ML estimates for real and hypothetical materials.

When orthorhombic In$_5$IrPd$_{15}$Sb$_{19}$ [Immm] is calculated with ML-r2SCAN, the plasma frequency is 3.23 eV.
We ran ML-r2SCAN on hexagonal AsCu$_2$Pd$_2$Sb$_7$ [P6$_3$/m] and found that its plasma frequency is 3.85 eV.
We ran ML-r2SCAN on orthorhombic Mg$_4$Cu$_3$Ni$_3$Pd$_2$ intermetallic [Cmmm] and found that its plasma frequency is 4.84 eV.
When rhombohedral Mn$_4$AlFeCo$_2$ intermetallic [R$\bar{3}$] is calculated with ML-r2SCAN, the plasma frequency is 2.41 eV.
We ran ML-r2SCAN on cubic ScV$_6$Ag$_3$Au$_2$ intermetallic [I$\bar{4}$3m] and found that its plasma frequency is 1.95 eV.
We ran ML-r2SCAN on hexagonal Ga$_2$N$_2$Ni$_6$TiY [P$\bar{6}$2m] and found that its plasma frequency is 2.85 eV.
We ran ML-r2SCAN on La3CoBa [C2/m] and found that its plasma frequency is 1.88 eV.
We ran ML-r2SCAN on orthorhombic Gd$_3$InNbNi$_9$Pt$_2$ [Cmmm] and found that its plasma frequency is 2.73 eV.